A fitted model's guesses for materials that may not exist

BaGe2As2 in P42mc
functional: ML-r2SCAN
elastic shear modulus: 30.9 GPa

Hf2Ta4Ga2B3 in R3m, no. 160
functional: ML-r2SCAN
elastic shear modulus: 129 GPa

CaY5Te6 in C2/m, no. 12
functional: ML-r2SCAN+rVV10
elastic shear modulus: 28.9 GPa

Hf3SnN2 in P6_3/mmc, no. 194
functional: ML-PBEsol
elastic shear modulus: 105 GPa

WReCN in P6_3/mmc, no. 194
functional: ML-r2SCAN
elastic shear modulus: 249 GPa

BiIrO3 in Pnma, no. 62
functional: ML-r2SCAN
elastic shear modulus: 62 GPa

Ba3TbGaFe2O8 in P2_1/m, no. 11
functional: ML-r2SCAN
elastic shear modulus: 44.6 GPa

SrLa3Ti4F12 in P1, no. 1
functional: ML-r2SCAN+U
elastic shear modulus: 28.4 GPa

BaCa6Mg in Amm2
functional: ML-r2SCAN
elastic shear modulus: 7.2 GPa

Ba4Bi3SbAs in R-3m
functional: ML-r2SCAN+rVV10
elastic shear modulus: 13.5 GPa

Gd2Be3W2S12 in Pmm2
functional: ML-r2SCAN
elastic shear modulus: 22.7 GPa

CaCuGaSn2 in I-4m2
functional: ML-r2SCAN
elastic shear modulus: 12.9 GPa